- a-SiO₂–B₂O₃–SrO–ZnO (77.2 mol% SiO₂, 5.8 mol% B₂O₃, 9.5 mol% SrO, 7.4 mol% ZnO): ML-DFT (r2SCAN) (remark: a learned potential made the glass) DC dielectric constant 5.09
- a-SiO₂–Nb₂O₅–Y₂O₃ (68.4 mol% SiO₂, 21.1 mol% Nb₂O₅, 10.5 mol% Y₂O₃): ML-DFT (r2SCAN) (remark: a learned potential made the glass) DC dielectric constant 9.6
- a-HfO₂–Al₂O₃–BaO (52.4 mol% HfO₂, 22 mol% Al₂O₃, 25.6 mol% BaO): ML-DFT (r2SCAN) (remark: a learned potential made the glass) DC dielectric constant 13.5
- a-HfO₂–Y₂O₃–SiO₂ (66.7 mol% HfO₂, 11.1 mol% Y₂O₃, 22.2 mol% SiO₂): ML-DFT (r2SCAN) (remark: a learned potential made the glass) DC dielectric constant 15.4
- amorphous Si77Al14P9 oxide: ML-DFT (r2SCAN) (remark: a learned potential made the glass) DC dielectric constant 4.08
- a-Zn₄₀Te₁₁Se₄₉ (at.%): ML-DFT (r2SCAN) (remark: a learned potential made the glass) DC dielectric constant 13.7
- amorphous La57Al43 oxynitride with 30% N: ML-DFT (r2SCAN) (remark: a learned potential made the glass) DC dielectric constant 21.0
- a-In₂O₃–ZnO–Ga₂O₃–WO₃ (40.2 mol% In₂O₃, 36.4 mol% ZnO, 11.4 mol% Ga₂O₃, 12.1 mol% WO₃): ML-DFT (r2SCAN) (remark: a learned potential made the glass) DC dielectric constant 15.8